Machine-learning estimates, not calculations

Task: estimate the ML-r2SCAN+rVV10 result for cubic LaMg(110) deposited on hexagonal potassium antimonide (10-10) (remark: this method failed a lab check: work of separation).
Answer: W_sep 0.55 J m⁻²

Q: What does ML-r2SCAN+rVV10 give for tetragonal Ba₂Nb₅O₉(001) deposited on tetragonal tin dioxide (110) (remark: this method failed a lab check: work of separation)?
A: The W_sep is 1.85 J m⁻².

Q: What does ML-r2SCAN+rVV10 give for P63/mmc Hf2S(10-12) on Fd-3m ScNi2(100)?
A: The W_sep is 3.91 J m⁻².

Task: estimate the ML-r2SCAN+rVV10 result for bismuth(0001)/N-terminated antiperovskite-structured Ti₃AlN(111) (remark: this method has passed no lab check, and failed one on pairs that react).
Answer: W_sep 0.7 J m⁻²

Q: What does ML-r2SCAN+rVV10 give for I-4 Ni3P(100) on R-3m B6P(10-11) (remark: this method failed a lab check: work of separation)?
A: The W_sep is 3.5 J m⁻².

Q: What does ML-r2SCAN+rVV10 give for tetragonal titanium aluminide (001) deposited on rhombohedral nickel subsulfide (10-11)?
A: The W_sep is 4.11 J m⁻².

Task: estimate the ML-r2SCAN+rVV10 result for Fe2P-type palladium silicide (11-21) deposited on tetragonal Hf₃Si₂(110).
Answer: W_sep 3.88 J m⁻²

Task: estimate the ML-r2SCAN+rVV10 result for vacancy-ordered double perovskite cesium zirconium chloride (100) deposited on chalcopyrite silver aluminum telluride (110).
Answer: W_sep 0.17 J m⁻²

Q: What does ML-r2SCAN+rVV10 give for L12 NbRh₃(100) deposited on CrB-type nickel monoboride (110)?
A: The W_sep is 4.24 J m⁻².

Q: What does ML-r2SCAN+rVV10 give for hexagonal AuSn(0001) deposited on tetragonal copper dialuminide (101)?
A: The W_sep is 2.47 J m⁻².

Task: estimate the ML-r2SCAN+rVV10 result for orthorhombic Ta₅B₆(010) deposited on rhombohedral magnesium cyanamide (01-12) (remark: this method failed a lab check: work of separation).
Answer: W_sep 1.12 J m⁻²

Q: What does ML-r2SCAN+rVV10 give for I4/mmm KAgO(110) on P63mc CdS(10-10)?
A: The W_sep is 0.45 J m⁻².

Task: estimate the ML-r2SCAN+rVV10 result for tetragonal Ti₅Se₄(100) deposited on hexagonal close-packed osmium(10-10).
Answer: W_sep 2.73 J m⁻²

Task: estimate the ML-r2SCAN+rVV10 result for orthorhombic platinum monogermanide (101) deposited on cubic YPd₃(110).
Answer: W_sep 2.93 J m⁻²

Q: What does ML-r2SCAN+rVV10 give for I-42d CuGaS2(101) on F-43m AlP(110)?
A: The W_sep is 0.9 J m⁻².

Task: estimate the ML-r2SCAN+rVV10 result for orthorhombic yttrium orthoferrite (110) deposited on trigonal strontium metaantimonate (11-20).
Answer: W_sep 2.52 J m⁻²

Q: What does ML-r2SCAN+rVV10 give for titanium(0001)/rock salt-structured magnesium oxide (110) (remark: this method failed a lab check: a work of adhesion's change between two substrates)?
A: The W_sep is 2.77 J m⁻².

Q: What does ML-r2SCAN+rVV10 give for cubic HfRu(110) deposited on rock-salt niobium nitride (100)?
A: The W_sep is 3.22 J m⁻².

Task: estimate the ML-r2SCAN+rVV10 result for cubic magnesium silicide (110) deposited on orthorhombic germanium monosulfide (001).
Answer: W_sep 0.84 J m⁻²

Task: estimate the ML-r2SCAN+rVV10 result for anti-ThCr2Si2-type Gd₂BiO₂(001) deposited on cubic titanium nickel tin (100) (remark: this method failed a lab check: work of separation).
Answer: W_sep 2.24 J m⁻²

Task: estimate the ML-r2SCAN+rVV10 result for Pm-3m TaIr3(110) on Fd-3m Si(110) (remark: this method failed a lab check: work of separation).
Answer: W_sep 5.06 J m⁻²

Task: estimate the ML-r2SCAN+rVV10 result for Fm-3m InTe(111) on P63/mmc Ti2InN(0001).
Answer: W_sep 2.6 J m⁻²

Task: estimate the ML-r2SCAN+rVV10 result for cubic LaCd(100) deposited on tetragonal Hf₃Te₂(001).
Answer: W_sep 1.3 J m⁻²

Q: What does ML-r2SCAN+rVV10 give for F-43m InAs(111)A on R-3m Sb2Te3(0001)?
A: The W_sep is 0.43 J m⁻².

Q: What does ML-r2SCAN+rVV10 give for F-43m YNiSb(100) on Cmce KO(110)?
A: The W_sep is 0.93 J m⁻².

Q: What does ML-r2SCAN+rVV10 give for body-centered cubic lithium(110) deposited on fluorite-type radium fluoride (111) (remark: this method failed a lab check: work of separation)?
A: The W_sep is 0.52 J m⁻².

Q: What does ML-r2SCAN+rVV10 give for CrB-type nickel monoboride (010) deposited on hexagonal chromium aluminum carbide (10-10)?
A: The W_sep is 2.05 J m⁻².

Task: estimate the ML-r2SCAN+rVV10 result for P63/mmc Ti(10-11) on R-3m Ti8C5(01-15).
Answer: W_sep 4.44 J m⁻²

Task: estimate the ML-r2SCAN+rVV10 result for D0a Cu₃Al(021) deposited on cubic ScPt₃(100).
Answer: W_sep 3.75 J m⁻²

Task: estimate the ML-r2SCAN+rVV10 result for tetragonal Hf₃Ge₂(110) deposited on cubic carbon(100) (remark: this method failed a lab check: work of separation).
Answer: W_sep 5.88 J m⁻²

Task: estimate the ML-r2SCAN+rVV10 result for tetragonal thallium indium ditelluride (110) deposited on tetragonal BaZrN₂(001).
Answer: W_sep 0.68 J m⁻²

Task: estimate the ML-r2SCAN+rVV10 result for Fm-3m Rb2Se(110) on R-3m CaCN2(11-20).
Answer: W_sep 0.72 J m⁻²